Predictions of a model fitted to DFT for possibly hypothetical materials (not calculations).

[ML-r2SCAN with HSE06 band edges] Mg5(BO3)3F [Pnma, No. 62], Se_F, at the chemical potential limit most favorable to the defect (remark: further charges may be stable): charge-state +2 formation energy (EF at the VB maximum) = 0.22 eV
[ML-r2SCAN+rVV10 with HSE06 band edges] Hg4MgS5 [I-4, No. 82], Hg_S, at the chemical potential limit most favorable to the defect (remark: further charges may be stable): charge-state +2 formation energy (EF at the VB maximum) = -0.74 eV
[ML-r2SCAN with HSE06 band edges] Ba2LaSbO6 [Fm-3m], Ti on La's site, in the growth that favours it most (remark: further charges may be stable): charge-state +2 formation energy (EF at the VB maximum) = -3.21 eV
[ML-r2SCAN with HSE06 band edges] alumotantite (AlTaO4), N_O, at the chemical potential limit most favorable to the defect (remark: further charges may be stable): charge-state +2 formation energy (EF at the VB maximum) = -0.52 eV
[ML-r2SCAN+rVV10 with HSE06 band edges] KTbS2 [R-3m, No. 166], Sr_Tb, at the chemical potential limit most favorable to the defect (remark: further charges may be stable): charge-state +2 formation energy (EF at the VB maximum) = 0.93 eV
[ML-r2SCAN with HSE06 band edges] Ba3Ge21Br3N25 [C2/m, No. 12], V_Ba, at the chemical potential limit most favorable to the defect (remark: further charges may be stable): charge-state +2 formation energy (EF at the VB maximum) = 3.68 eV
[ML-r2SCAN with HSE06 band edges] Li2Ga2Se3S [C2, No. 5], V_S, at the chemical potential limit most favorable to the defect (remark: further charges may be stable): charge-state +2 formation energy (EF at the VB maximum) = -0.67 eV
[ML-r2SCAN with HSE06 band edges] TaOI2Br [Cm], O vacancy, in the growth that favours it most (remark: further charges may be stable): charge-state +2 formation energy (EF at the VB maximum) = -0.99 eV
[ML-r2SCAN with HSE06 band edges] WO3 [Pbcn, No. 60], Cu_i, at the chemical potential limit most favorable to the defect (remark: further charges may be stable): charge-state +2 formation energy (EF at the VB maximum) = -3.97 eV
[ML-r2SCAN+rVV10 with HSE06 band edges] SrCa7Al2As6F2 [P4/nmm, No. 129], vanadium-on-F substitution, at the chemical potential limit most favorable to the defect (remark: further charges may be stable): charge-state +2 formation energy (EF at the VB maximum) = 1.74 eV
[ML-r2SCAN with HSE06 band edges] CdCaGe2P4 [I-4, No. 82], V_P, at the chemical potential limit most favorable to the defect (remark: further charges may be stable): charge-state +2 formation energy (EF at the VB maximum) = 1.43 eV
[ML-r2SCAN with HSE06 band edges] CdGeP2 [I-42d, No. 122], P_Cd, at the chemical potential limit most favorable to the defect (remark: further charges may be stable): charge-state +2 formation energy (EF at the VB maximum) = 1.16 eV
[ML-r2SCAN with HSE06 band edges] Sc3AlN4 [Cm, No. 8], V_Sc, at the chemical potential limit most favorable to the defect (remark: further charges may be stable): charge-state +2 formation energy (EF at the VB maximum) = 3.97 eV
[ML-r2SCAN with HSE06 band edges] SnS2 [I-42d, No. 122], S_i, at the chemical potential limit most favorable to the defect (remark: further charges may be stable): charge-state +2 formation energy (EF at the VB maximum) = -0.44 eV
[ML-r2SCAN with HSE06 band edges] Hf₂ON₂ [#139], Ag-on-N substitution, in the growth that favours it most (remark: further charges may be stable): charge-state +2 formation energy (EF at the VB maximum) = 1.21 eV
[ML-r2SCAN with HSE06 band edges] InPS4 [I-4], V on In's site, in the growth that favours it most (remark: further charges may be stable): charge-state +2 formation energy (EF at the VB maximum) = -0.19 eV
[ML-r2SCAN with HSE06 band edges] Na7TaO6 [R3, No. 146], Ta_Na, at the chemical potential limit most favorable to the defect (remark: further charges may be stable): charge-state +2 formation energy (EF at the VB maximum) = -3.01 eV
[ML-r2SCAN with HSE06 band edges] Mg2GaVN4 [Pmn2_1, No. 31], Vac_Ga, at the chemical potential limit most favorable to the defect (remark: further charges may be stable): charge-state +2 formation energy (EF at the VB maximum) = 4.37 eV
[ML-r2SCAN with HSE06 band edges] C6H9ClINO [P2_1/c, No. 14], O_i, at the chemical potential limit most favorable to the defect (remark: further charges may be stable): charge-state +2 formation energy (EF at the VB maximum) = 0.95 eV
[ML-r2SCAN+rVV10 with HSE06 band edges] CdSe [F-43m, No. 216], Rh_Cd, at the chemical potential limit most favorable to the defect (remark: further charges may be stable): charge-state +2 formation energy (EF at the VB maximum) = 0.97 eV
[ML-r2SCAN with HSE06 band edges] SrMgSbBr [P4/nmm], Sb on Br's site, in the growth that favours it most (remark: further charges may be stable): charge-state +2 formation energy (EF at the VB maximum) = 1.11 eV
[ML-r2SCAN with HSE06 band edges] BaTiO3 [C2221], N on O's site, in the growth that favours it most (remark: further charges may be stable): charge-state +2 formation energy (EF at the VB maximum) = -0.94 eV
[ML-r2SCAN with HSE06 band edges] stillwellite-type BaBPO5, C_O, at the chemical potential limit most favorable to the defect (remark: further charges may be stable): charge-state +2 formation energy (EF at the VB maximum) = 0.06 eV
[ML-r2SCAN with HSE06 band edges] Hf2N2Se [P6_3/mmc, No. 194], Re_Hf, at the chemical potential limit most favorable to the defect (remark: further charges may be stable): charge-state +2 formation energy (EF at the VB maximum) = 1.83 eV